Estimates for ideal, clean interfaces

* HfPdSn(100)/BaHCl(001) stack: surrogate r²SCAN+rVV10 work per unit area to separate the interface into two free surfaces 0.97 J m⁻²
* Sb2Te(0001)/cubic ZnS(110) stack: surrogate r²SCAN+rVV10 (remark: this method failed a lab check: work of separation) work per unit area to separate the interface into two free surfaces 0.31 J m⁻²
* Sb2Te(0001)/CaCd2P2(0001) stack: surrogate r²SCAN+rVV10 (remark: this method failed a lab check: work of separation) work per unit area to separate the interface into two free surfaces 0.63 J m⁻²
* Rh(111)/Sr3P2O8(0001) stack: surrogate r²SCAN+rVV10 (remark: this method failed a lab check: work of separation) work per unit area to separate the interface into two free surfaces 0.71 J m⁻²
* Ag(110)/MoP(0001) stack: surrogate r²SCAN+rVV10 work per unit area to separate the interface into two free surfaces 2.85 J m⁻²
* Pnma LaScO3(100) on Fd-3m MgAl2O4(110): surrogate r²SCAN+rVV10 work per unit area to separate the interface into two free surfaces 2.83 J m⁻²
* tetragonal YSi2(001)/ZrMo2(100) stack: surrogate r²SCAN+rVV10 work per unit area to separate the interface into two free surfaces 4.45 J m⁻²
* Pb(111) on a TiSi2(010) (C49 type) substrate: surrogate r²SCAN+rVV10 (remark: this method has passed no lab check, and failed one on pairs that react) reversible work per unit area to separate the interface into two free surfaces 1.34 J m⁻²
* Pm-3m ZrIr3(110) on Fm-3m PbTe(100): surrogate r²SCAN+rVV10 (remark: this method failed a lab check: work of separation) work per unit area to separate the interface into two free surfaces 2.44 J m⁻²
* AlB2(0001)/RbNdSe2(0001) stack: surrogate r²SCAN+rVV10 (remark: this method failed a lab check: work of separation) work per unit area to separate the interface into two free surfaces 0.38 J m⁻²
* AlGaN2(010) [wurtzite (10-10)]/MgGeN2(100) stack: surrogate r²SCAN+rVV10 work per unit area to separate the interface into two free surfaces 3.75 J m⁻²
* V3B2(100)/MnPt(101) stack: surrogate r²SCAN+rVV10 work per unit area to separate the interface into two free surfaces 4.23 J m⁻²
* ZnO(11-20)/LiNbO2(0001) stack: surrogate r²SCAN+rVV10 work per unit area to separate the interface into two free surfaces 1.38 J m⁻²
* PtIn2(111)/Li(110) stack: surrogate r²SCAN+rVV10 work per unit area to separate the interface into two free surfaces 1.84 J m⁻²
* SrCN2(11-20)/SrBi2Ta2O9(110) stack: surrogate r²SCAN+rVV10 work per unit area to separate the interface into two free surfaces 1.12 J m⁻²
* Au(100)/Na3Sb(0001) stack: surrogate r²SCAN+rVV10 (remark: this method failed a lab check: work of separation) work per unit area to separate the interface into two free surfaces 1.04 J m⁻²
* I-42m Cu2HgGeS4(001) on I-42m Cu2CdSnS4(001): surrogate r²SCAN+rVV10 work per unit area to separate the interface into two free surfaces 0.53 J m⁻²
* Ir(001) on O-ended PtCoO2(01−11) (delafossite structure): surrogate r²SCAN+rVV10 (remark: this method has passed no lab check, and failed one on pairs that react) reversible work per unit area to separate the interface into two free surfaces 2.9 J m⁻²
* Fm-3m K2Pt(110) on F-43m ScPtSb(110): surrogate r²SCAN+rVV10 work per unit area to separate the interface into two free surfaces 1.28 J m⁻²
* Re(0001) on a rhombohedral oxyfluoride-type YOF(0001) substrate: surrogate r²SCAN+rVV10 (remark: this method failed a lab check: a work of adhesion's change between two substrates) reversible work per unit area to separate the interface into two free surfaces 0.54 J m⁻²
* TaB(001)/YOF(0001) stack: surrogate r²SCAN+rVV10 (remark: this method failed a lab check: work of separation) work per unit area to separate the interface into two free surfaces 0.87 J m⁻²
* Rh(111) on Al-ended Ti2AlN(0001) (211 MAX structure): surrogate r²SCAN+rVV10 (remark: this method has passed no lab check, and failed one on pairs that react) reversible work per unit area to separate the interface into two free surfaces 4.91 J m⁻²
* Cd(0001) on NaTaO3(120) (orthorhombic perovskite structure): surrogate r²SCAN+rVV10 (remark: this method failed a lab check: a work of adhesion's change between two substrates) reversible work per unit area to separate the interface into two free surfaces 0.37 J m⁻²
* PtF4(110)/SiO2(110) (I-42d) stack: surrogate r²SCAN+rVV10 work per unit area to separate the interface into two free surfaces 1.68 J m⁻²